YHfF7 [P21/c] by ML-r2SCAN meta-GGA (remark: without LO-TO splitting) → maximum zone-center phonon frequency (no LO-TO splitting) 641 cm^-1